# ML estimates (not first-principles results)

We ran ML-r²SCAN on Li on ZnS(001) and found that its interfacial energy σ is -4.3 J/m^2. When Li on GaSb(100) is calculated with ML-r²SCAN, the interfacial energy σ is -2.6 J/m^2. When ZrGe on CdS(0001) is calculated with ML-r²SCAN, the interfacial energy σ is -0.6 J/m^2. When Be4B on ZnTe(110) is calculated with ML-r²SCAN, the interfacial energy σ is 1.4 J/m^2. We ran ML-r²SCAN on NbN on InAlP2(001) and found that its interfacial energy σ is 0.3 J/m^2. When Sn on AlSb(110) is calculated with ML-r²SCAN, the interfacial energy σ is 0.4 J/m^2. When ScB2 on Ga2AsP(001) is calculated with ML-r²SCAN, the interfacial energy σ is 0.8 J/m^2. When Ti3Pt on AlGaN2(000-1) is calculated with ML-r²SCAN, the interfacial energy σ is -0.9 J/m^2.